Within ML-r2SCAN, a dilute Ca solute in Sn (I41/amd) is found to have a heat of solution from its element of -1.11 eV.
Within ML-HSE06, the (0 1 0) facet of YCl₃ (Pnma) (from the bulk band edges) is found to have an ionization potential of 8.93 eV.
cubic aluminum antimonide (110) with a monoclinic Pt₃Si (110) overlayer, fit 2 was studied in ML-r²SCAN+rVV10 with HSE06 band edges (remark: this method failed a lab check), where its electron barrier equals 0.90 eV.
Sn₂SiSe₄ (P2₁2₁2₁) was studied in ML-r²SCAN+rVV10, where its electron effective mass equals 0.72 m_e.
Ni₃Zr₂Si₄ (Cmce) was studied in ML-r2SCAN, where its plasma frequency equals 2.93 eV.
Within ML-r2SCAN, a BeZr/zirconia gate stack (remark: a learned potential made the glass) is found to have a unrelaxed work of separation of 4.09 J/m².
amorphous As67La33 oxide was studied in ML-HSE06 (remark: a learned potential made the glass), where its predicted gap with tail states equals 4.81 eV.
an AuRu/zirconia gate stack was studied in ML-r2SCAN (remark: a learned potential made the glass), where its unrelaxed work of separation equals 0.64 J/m².
Within ML-r2SCAN, Y₂Sc₂Ga₂Si₈Ni₅ (Amm2) is found to have a plasma frequency of 3.69 eV.
Within ML-r2SCAN, In₄Ni₂La (Pnma) is found to have a formation energy of -0.43 eV/atom.
Within ML-r²SCAN with HSE06's shift, amorphous S83Pb17 oxide (remark: a learned potential made the glass; this method failed a lab check) is found to have a predicted Tauc gap of 5.66 eV.
CaLaCo10 (P-6) was studied in ML-r2SCAN, where its plasma frequency equals 3.38 eV.
67.5HfO₂·13Al₂O₃·14.2SiO₂·5.3Sc₂O₃ glass was studied in ML-r2SCAN (remark: a learned potential made the glass), where its static dielectric constant equals 14.7.
lead hafnate/lanthanum aluminate, strained to Ba₀.₅Sr₀.₅HfO₃ (001) was studied in an ML model of a dielectric-dependent hybrid + spin-orbit coupling (remark: this method failed a lab check), where its electron barrier from the first layer into the second equals 0.85 eV.
barium zirconate/Ba₀.₅Ca₀.₅Zr₀.₂₅Hf₀.₇₅O₃, strained to SrSnO₃ (001) was studied in an ML model of a dielectric-dependent hybrid + spin-orbit coupling (remark: this method failed a lab check), where its electron barrier from the first layer into the second equals 0.59 eV.
NiZnGa4 (Cm) was studied in ML-r2SCAN, where its plasma frequency equals 6.34 eV.